## Ge₀.₂₁₈₇₅Si₀.₇₈₁₂₅/Si₀.₇₁₈₇₅Ge₀.₁₈₇₅Sn₀.₀₉₃₇₅ heterojunction (substrate: Si(001))
ML-HSE06 with spin–orbit coupling results
remark: this method failed a lab check
hole barrier from the first layer into the second: -0.33 eV